Rough figures, taken from calculations and perturbed at random

With approximate HSE06, we obtain for Sc on Hf's site next to Sr on Hf's site in HfO2 (Pca21) (remark: the host may rearrange around Sc_Hf–Sr_Hf(+1)) a (1+/0) thermodynamic transition level above the valence band edge of 0.84 eV. With approximate HSE06, we obtain for a vacancy of Si next to interstitial H in zinc-blende SiGe (F-43m) (an ordered alloy) a binding energy of the complex ((V_{Si}–H_{i})′′′ formed from V_{Si}′′ + H_{i}′, positive means attraction) of 1.71 eV. Calculations on C on N's site next to Ge on Al's site in wurtzite AlN (P63mc) with approximate HSE06 yield a (1+/0) thermodynamic transition level below the conduction band edge of 4.45 eV. Calculations on interstitial H next to interstitial O in β-Ga2O3 (C2/m) with approximate HSE06 yield a binding energy of the complex (n-type limit, E_F = E_c, positive means attraction) of 1.36 eV. Calculations on substitutional Ge neighboring substitutional Ge (Ge_{Si}–Ge_{Si}) in diamond cubic elemental silicon (Fd-3m) with approximate HSE06 yield a binding energy of the complex (E_F = E_v + E_g/2, positive means attraction) of 0.19 eV. With approximate HSE06, we obtain for a vacancy of Si next to interstitial H in 3C-SiC (F-43m) (remark: v_Si–H_i can rearrange into a lower defect; v_Si can rearrange into a lower defect) a binding energy of the complex (neutral defects, positive means attraction) of 4.83 eV. Calculations on migration of the Pd interstitial in ordered zinc-blende In0.5Ga0.5As (neutral charge state) with approximate HSE06 yield a migration energy in the (0 0 1) plane of 0.26 eV. With approximate r2SCAN, we obtain for migration of the Au interstitial in hexagonal boron nitride (1+ charge state) a migration energy in the (0 0 1) plane of 0.2 eV. With approximate HSE06, we obtain for migration of the Br interstitial in ordered crystalline indium gallium zinc oxide (1+ charge state) an E_m along [0 1 0] of 1.14 eV. Calculations on P replacing Si neighboring H in an interstitial position (P_{Si}–H_{i}) in disilicon dinitride oxide (Cmc21) with approximate HSE06 yield a binding energy of the complex (E_F = E_v + E_g/2, positive means attraction) of 0.06 eV. Calculations on Zr replacing Y neighboring a vacancy on the O sublattice (Zr_{Y}–V_{O}) in C-type yttrium(III) oxide with approximate HSE06 yield a (0/1-) thermodynamic transition level above the valence band edge of 5.47 eV. Calculations on Al replacing Hf neighboring La replacing Zr (Al_{Hf}–La_{Zr}) in ordered Hf0.5Zr0.5O2 (Pc) (atomically ordered alloy) with approximate HSE06 (remark: Al_Hf–La_Zr(0) can rearrange into a lower defect; the host may rearrange around Al_Hf–La_Zr(0); Al_Hf–La_Zr can rearrange into a lower defect) yield a (0/2-) thermodynamic transition level above the valence band edge of 1.89 eV. With approximate HSE06, we obtain for a vacancy on the O sublattice neighboring H in an interstitial position (V_{O}–H_{i}) in periclase (magnesia) (remark: the atom fills the vacancy) a binding energy of the complex (neutral defects, positive means attraction) of 2.98 eV. Calculations on H migration by the interstitial mechanism in Ge (Fd-3m) (diamond-cubic, charge -1) with approximate r2SCAN yield a 3D migration barrier of 0.7 eV. With approximate HSE06, we obtain for interstitial O in monoclinic ZrO2 (P21/c) a (0/2-) thermodynamic transition level above the valence band edge of 2.7 eV. With approximate r2SCAN, we obtain for migration of the Ta interstitial in rutile stannic oxide (3+ charge state) (remark: At the lowest form or the saddle a carrier is only weakly bound, and spreads over much of the supercell) a migration energy in the (0 0 1) plane of 1.93 eV. With approximate HSE06, we obtain for migration of the Sb interstitial in fluorite-type calcium difluoride (3+ charge state) (remark: 4 of the search's elastic bands or relaxations gave no result, which could hide a lower path; r2SCAN's barrier changed by -0.60 eV from the smaller supercell to the larger, so it may not be converged in the cell's size) a 3D migration barrier of 2.47 eV. Calculations on Be replacing Ga neighboring Ga on the As site (Be_{Ga}–Ga_{As}) in zinc-blende gallium(III) arsenide with approximate HSE06 yield a binding energy of the complex (E_F = E_v + E_g/2, positive means attraction) of 0.5 eV. Calculations on N replacing O neighboring Si on the Hf site (N_{O}–Si_{Hf}) in zircon-type hafnium orthosilicate with approximate HSE06 yield a (3+/1+) thermodynamic transition level above the valence band edge of 1.71 eV. Calculations on Zr replacing Si neighboring F in an interstitial position (Zr_{Si}–F_{i}) in alpha-quartz silicon dioxide (P3221) with approximate HSE06 (remark: Zr_Si–F_i(+1) can rearrange into a lower defect; Zr_Si–F_i can rearrange into a lower defect; the host may rearrange around Zr_Si–F_i(+1); F_i(+1) can rearrange into a lower defect; F_i can rearrange into a lower defect) yield a binding energy of the complex ((Zr_{Si}–F_{i})• formed from Zr_{Si}× + F_{i}•, positive means attraction) of 1.25 eV. Calculations on C on S's site next to interstitial H in 2H-WS2 (P63/mmc) with approximate HSE06 yield a binding energy of the complex (neutral defects, positive means attraction) of 3.52 eV. With approximate HSE06, we obtain for Hf replacing In neighboring a vacancy on the O sublattice (Hf_{In}–V_{O}) in bixbyite indium sesquioxide (Ia-3) a binding energy of the complex (n-type limit, E_F = E_c, positive means attraction) of -0.39 eV. With approximate HSE06, we obtain for O replacing As neighboring H in an interstitial position (O_{As}–H_{i}) in zinc-blende aluminium arsenide (F-43m) (remark: the host may rearrange around O_As–H_i(-2); at or just beyond a band edge in HSE06) a (0/2-) thermodynamic transition level above the valence band edge of 2.78 eV. Calculations on Au migration by the interstitial mechanism in GaN (P63mc) (wurtzite, charge +1) with approximate r2SCAN yield a migration energy in the (0 0 1) plane of 1.32 eV. With approximate HSE06, we obtain for a vacancy on the Si sublattice neighboring H in an interstitial position (V_{Si}–H_{i}) in zirconium orthosilicate (I41/amd) (remark: the host may rearrange around v_Si–H_i(+1); v_Si(0) can rearrange into a lower defect; the host may rearrange around v_Si(0); v_Si can rearrange into a lower defect) a binding energy of the complex ((V_{Si}–H_{i})• formed from V_{Si}× + H_{i}•, positive means attraction) of 1.88 eV. Calculations on a tin divacancy (V_{Sn}–V_{Sn}) in romarchite (stannous oxide) with approximate HSE06 (remark: the host may rearrange around v_Sn–v_Sn(-2)) yield a binding energy of the complex ((V_{Sn}–V_{Sn})′′ formed from V_{Sn}′′ + V_{Sn}′′ + 2 h⁺, positive means attraction) of 0.12 eV. With approximate HSE06, we obtain for Hf replacing Al neighboring a vacancy on the O sublattice (Hf_{Al}–V_{O}) in theta-aluminium oxide (C2/m) (remark: Hf_Al–v_O(+3) has rearranged away from the named sites) a binding energy of the complex ((Hf_{Al}–V_{O})••• formed from Hf_{Al}• + V_{O}••, positive means attraction) of -0.77 eV. Calculations on C replacing Si neighboring a vacancy on the Si sublattice (C_{Si}–V_{Si}) in β-trisilicon tetranitride with approximate HSE06 (remark: C_Si–v_Si(-4) may not be converged; some electrons of C_Si–v_Si(-6) may be the host's own; C_Si–v_Si(-6) may not be converged; C_Si–v_Si can rearrange into a lower defect) yield a (4-/6-) thermodynamic transition level above the valence band edge of 5.21 eV. With approximate r2SCAN, we obtain for migration of the Ta interstitial in bixbyite scandium(III) oxide (5+ charge state) (remark: r2SCAN's barrier changed by -0.33 eV from the smaller supercell to the larger, so it may not be converged in the cell's size) a 3D migration barrier of 3.45 eV. With approximate HSE06, we obtain for an arsenic–boron divacancy (V_{As}–V_{B}) in cubic boron monoarsenide (remark: v_As–v_B can rearrange into a lower defect; v_As(+1) can rearrange into a lower defect) a binding energy of the complex ((V_{As}–V_{B})× formed from V_{As}• + V_{B}′, positive means attraction) of 2.32 eV. With approximate HSE06, we obtain for Zn on Cu's site in Cu2O (Pn-3m) a (1+/0) thermodynamic transition level above the valence band edge of 1.68 eV. Calculations on P on the In site neighboring a vacancy on the In sublattice (P_{In}–V_{In}) in cubic indium(III) phosphide (F-43m) with approximate HSE06 (remark: P_In–v_In(+1) can rearrange into a lower defect; P_In–v_In can rearrange into a lower defect; v_In can rearrange into a lower defect) yield a binding energy of the complex ((P_{In}–V_{In})• formed from P_{In}•• + V_{In}′, positive means attraction) of 1.33 eV.